Machine-learning estimates for real and hypothetical materials (not first-principles results):

ML-r2SCAN predicts that the scandium phosphide (100) surface in Fm-3m has an adsorption energy of H by r2SCAN of 0.68 eV.
ML-RPBE predicts that the Mg3In4 (0001) surface in P-3c1 has an adsorption energy of H by RPBE of 0.31 eV.
an ML model of the study of adsorption in HSE06+D4 (starting from r2SCAN's structures) gives the (001) surface of Th6Ti2B4C in P4/nmm an adsorption energy of O by HSE06+D4 of -2.92 eV.
ML-RPBE gives the Ag2HgSiO4 (121) surface in I-4 an adsorption energy of OH by RPBE of 1.22 eV.
ML-r2SCAN predicts that the Hf4BN3 (10-14) surface in R-3m has an adsorption energy of O by r2SCAN of -1.88 eV.
an ML model of the study of adsorption in HSE06+D4 (starting from r2SCAN's structures) predicts that the (31-1) surface of Au4Zn5Al in C2/m has an adsorption energy of H2O by HSE06+D4 of -0.64 eV.
an ML model of the study of adsorption in HSE06 (starting from r2SCAN+rVV10's structures) predicts that the Ge4Te3Mo3S8 (011) surface in C222 has an adsorption energy of O by HSE06 of 0.61 eV.
ML-RPBE gives the MgZr4C3 (21-31) surface in R-3m an adsorption energy of H by RPBE of -1.11 eV.
an ML model of the study of adsorption in HSE06+D4 (starting from r2SCAN's structures) predicts that the (100) surface of V4Mo3Pd2N5 in Fm-3m has an adsorption energy of O by HSE06+D4 of -0.72 eV.
ML-r2SCAN gives the SrIrO4 (11-1) surface in P21 an adsorption energy of C by r2SCAN of 2.88 eV.
ML-r2SCAN predicts that the TiCuSn (114) surface in I4/mmm has an adsorption energy of H by r2SCAN of -0.70 eV.
ML-RPBE gives the (101) surface of CeNiAlAs2 in P4/nmm an adsorption energy of O by RPBE of -1.73 eV.
ML-RPBE gives the Pd2Pt2Ge (0001) surface in P-3m1 an adsorption energy of CO by RPBE of -1.21 eV.
an ML model of the study of adsorption in HSE06+D4 (starting from r2SCAN+rVV10's structures) gives the Zr2CN (10-14) surface in R-3m an adsorption energy of O by HSE06+D4 of 0.04 eV.
ML-RPBE predicts that the SrInHg (210) surface in Pnma has an adsorption energy of Cl by RPBE of -1.85 eV.
ML-RPBE predicts that the YAlSe (111) surface in P4/nmm has an adsorption energy of H by RPBE of -0.28 eV.
ML-RPBE predicts that the Ti2As3 (121) surface in P4/m has an adsorption energy of N by RPBE of 0.12 eV.
ML-RPBE gives the TiNi3 (0001) surface in R-3m an adsorption energy of OH by RPBE of -0.81 eV.
an ML model of the study of adsorption in HSE06 (starting from r2SCAN's structures) gives the CuGe3B4Rh16 (001) surface in P4/mmm an adsorption energy of H by HSE06 of -0.61 eV.
an ML model of the study of adsorption in HSE06 (starting from r2SCAN's structures) predicts that the SrMgSn (210) surface in Pnma has an adsorption energy of CO by HSE06 of -0.60 eV.
ML-RPBE predicts that the (201) surface of ScSn2 in I41/amd has an adsorption energy of CO by RPBE of -0.90 eV.
an ML model of the study of adsorption in HSE06+D4 (starting from r2SCAN's structures) predicts that the CaSc2Zn9 (0001) surface in R-3m has an adsorption energy of N by HSE06+D4 of -1.14 eV.
ML-RPBE predicts that the ScNi2B2 (0001) surface in P-6m2 has an adsorption energy of H by RPBE of -0.69 eV.
an ML model of the study of adsorption in HSE06+D4 (starting from r2SCAN's structures) gives the Sr4AlSb4 (001) surface in P42/nmc an adsorption energy of H by HSE06+D4 of 0.12 eV.